Surrogate-model predictions

{"compound": "titanium trialuminide (001) [I4/mmm] covered by HfRu(110) [Pm-3m]", "method": "ML-estimated r2SCAN+rVV10", "interface separation energy [J m-2]": 3.8}
{"compound": "ruthenium diantimonide (110) [Pnnm] covered by cesium hexafluorogermanate (110) [Fm-3m]", "method": "ML-estimated r2SCAN+rVV10", "interface separation energy [J m-2]": 0.3}
{"compound": "I-4 Zr3Te(100) on Pm-3m BaNbO3(100)", "method": "ML-estimated r2SCAN+rVV10", "interface separation energy [J m-2]": 2.5}
{"compound": "Fm-3m Cu(110) on Fm-3m LiF(100)", "method": "ML-estimated r2SCAN+rVV10", "remark": "this method failed a lab check: work of separation", "interface separation energy [J m-2]": 0.5}